Estimated by a model fitted to DFT

## 2H-MoS2 (P63/mmc), vacancy of Mo next to interstitial N
ML-HSE06 results
binding energy (positive if they attract) (v_Mo(-2) + N_i(0) → v_Mo–N_i(-2)): 1.99 eV